Rough figures, taken from calculations and perturbed at random

h-boron nitride (P6$_{3}$/mmc), C–Mg defect pair (CB–MgB) by approximate hybrid DFT (HSE06) → donor ionization energy (+1/0) 4.58 eV
4H-SiC (P63mc), P on Si's site next to vanadium (V, which isn't a vacancy) on Si's site by approximate hybrid DFT (HSE06) (remark: at or just beyond a band edge in HSE06) → E$_{CBM}$ - E(0/−1) -0.9 eV
monoclinic hafnia, Lu–Zr defect pair (LuHf–ZrHf) by approximate hybrid DFT (HSE06) → E$_{CBM}$ - E(0/−1) 4.56 eV